Estimates for ideal, clean interfaces

With ML-estimated r2SCAN+rVV10, we obtain for Fd-3m HfMo2(110) on Fm-3m HgPo(100) an ideal work of separation of 2.9 J/m^2.
Calculations on an orthorhombic Ni2Si(001)/monoclinic Cu2SiS3(010) junction with ML-estimated r2SCAN+rVV10 (remark: this method failed a lab check: work of separation) yield an ideal work of separation of 2 J/m^2.
Calculations on Pmn21 TaIrTe4(001) on R-3m RbNdS2(0001) with ML-estimated r2SCAN+rVV10 (remark: this method failed a lab check: work of separation) yield an ideal work of separation of 0.26 J/m^2.
With ML-estimated r2SCAN+rVV10, we obtain for a cubic GeTe(110)/cubic Cs2SnCl6(110) junction an ideal work of separation of 0.18 J/m^2.
Calculations on a cubic LuMg(110)/rhombohedral LaAlO3(10-14) junction with ML-estimated r2SCAN+rVV10 (remark: this method failed a lab check: work of separation) yield an ideal work of separation of 2.51 J/m^2.
With ML-estimated r2SCAN+rVV10, we obtain for an orthorhombic Cu2SnTe3(010)/half-Heusler DyNiSb(110) junction (remark: this method failed a lab check: work of separation) an ideal work of separation of 1.43 J/m^2.
Calculations on a rhombohedral Bi2GeTe4(0001)/cubic ZnS(111)B junction with ML-estimated r2SCAN+rVV10 yield an ideal work of separation of 0.35 J/m^2.
Calculations on a body-centered cubic W(100)/hexagonal Be(10-10) junction with ML-estimated r2SCAN+rVV10 yield an ideal work of separation of 4.69 J/m^2.
With ML-estimated r2SCAN+rVV10, we obtain for a cubic TmMg(100)/chalcopyrite AgGaTe2(110) junction (remark: this method failed a lab check: work of separation) an ideal work of separation of 2.3 J/m^2.
With ML-estimated r2SCAN+rVV10, we obtain for a tetragonal HfSiS(001)/hexagonal GaN(10-10) junction (remark: this method failed a lab check: work of separation) an ideal work of separation of 0.5 J/m^2.
With ML-estimated r2SCAN+rVV10, we obtain for a trigonal TiS2(0001)/rhombohedral B6P(0001) junction an ideal work of separation of 2.19 J/m^2.
Calculations on a cubic TiW(100) [bcc (100)]/hexagonal FeSn(0001) junction with ML-estimated r2SCAN+rVV10 yield an ideal work of separation of 3.91 J/m^2.
With ML-estimated r2SCAN+rVV10, we obtain for an orthorhombic Mg2SiO4(100)/zircon-type ZrSiO4(110) junction an ideal work of separation of 0.82 J/m^2.
Calculations on Fm-3m HfC(100) on P42/mnm MgSb2O6(100) with ML-estimated r2SCAN+rVV10 (remark: this method failed a lab check: work of separation) yield an ideal work of separation of 1.94 J/m^2.
Calculations on a PuBr3-type DyCl3(010)/monoclinic Pb2O3(10-1) junction with ML-estimated r2SCAN+rVV10 yield an ideal work of separation of 0.3 J/m^2.
Calculations on an orthorhombic Zr3AlN(021)/monoclinic BiO2(111) junction with ML-estimated r2SCAN+rVV10 (remark: this method failed a lab check: work of separation) yield an ideal work of separation of 7.86 J/m^2.
Calculations on a hexagonal Nb5N6(10-10)/orthorhombic ZnGeN2(010) junction with ML-estimated r2SCAN+rVV10 (remark: this method failed a lab check: work of separation) yield an ideal work of separation of 3.17 J/m^2.
Calculations on a tetragonal MoB(001)/cubic ZnTe(100) junction with ML-estimated r2SCAN+rVV10 (remark: this method failed a lab check: work of separation) yield an ideal work of separation of 1.3 J/m^2.
With ML-estimated r2SCAN+rVV10, we obtain for a cubic Mg2Si(110)/monoclinic Ga2Se3(010) junction an ideal work of separation of 0.97 J/m^2.
With ML-estimated r2SCAN+rVV10, we obtain for a hexagonal GaN(10-10)/tetragonal ZnGa2S4(100) junction an ideal work of separation of 0.42 J/m^2.
With ML-estimated r2SCAN+rVV10, we obtain for a cubic CoCr2O4(110)/orthorhombic Ag2SO4(011) junction an ideal work of separation of 1.11 J/m^2.
With ML-estimated r2SCAN+rVV10, we obtain for a hcp Er(10-11)/tetragonal Ca4Sb2O(001) junction (remark: this method failed a lab check: work of separation) an ideal work of separation of 1.16 J/m^2.
With ML-estimated r2SCAN+rVV10, we obtain for a hexagonal Ti(0001)/orthorhombic Sr2Si(100) junction (remark: this method failed a lab check: work of separation) an ideal work of separation of 1.62 J/m^2.
With ML-estimated r2SCAN+rVV10, we obtain for a Co2Si-type Ni2Ge(001)/hexagonal GaN(11-20) junction (remark: this method failed a lab check: work of separation) an ideal work of separation of 2.14 J/m^2.